Neural-network predictions for materials that may not exist (not first-principles results)

With ML-HSE06+SOC, we obtain for In0.4375Ga0.5625As0.125P0.875/Si on GaAs(001) (remark: this method failed a lab check) a conduction-band offset (second layer minus the first layer) of -0.71 eV.
Calculations on the orthorhombic Cu3Al (100)/rhombohedral CuCrO2 (01-12) interface with ML-r²SCAN+rVV10 with HSE06 band edges (remark: this method failed a lab check) yield an electron Schottky barrier of 1.62 eV.
With ML-r2SCAN, we obtain for B at infinite dilution in omega-hafnium a solution enthalpy referenced to the pure solute element of 0.29 eV.
With ML-r2SCAN, we obtain for tetragonal La6In3Co12Ge11Ir6 (#123) a modulus of rigidity (G) of 67 GPa.
With ML-r²SCAN+rVV10 with HSE06 band edges, we obtain for NiAl (110) on top of BaWO4 (101) an electron Schottky barrier of 2.23 eV.
With ML-HSE06, we obtain for Lu16Bi15NbO48 (P1) an estimated energy band gap of 1.43 eV.
Calculations on triclinic Y6WBr10 (#2) with ML-r²SCAN+rVV10 yield an enthalpy of formation of -1.67 eV atom⁻¹.
With ML-r2SCAN, we obtain for a monoclinic Pt4TcIn(001) slab (#12) a WF of 4.80 eV.